ML estimates for materials that may not exist (not simulated directly).

- Ca$_{3}$Al$_{2}$N$_{4}$ (100) (space group Pnnm, No. 58), from the bulk band edges: ML-HSE E$_{vac}$ − E$_{CBM}$ -0.36 eV
- ordered Sr$_{0.5}$Ca$_{0.5}$O (010) (space group P2$_{1}$/c, No. 14), from the bulk band edges: ML-r²SCAN E$_{vac}$ − E$_{CBM}$ 0.02 eV
- Li$_{2}$CoSnTe$_{4}$ (010) (space group Pc, No. 7), from the bulk band edges: ML-r²SCAN E$_{vac}$ − E$_{CBM}$ 4.47 eV
- BiVS$_{4}$ (110) (space group I4$_{1}$/amd, No. 141), from the bulk band edges: ML-r²SCAN E$_{vac}$ − E$_{CBM}$ 5.45 eV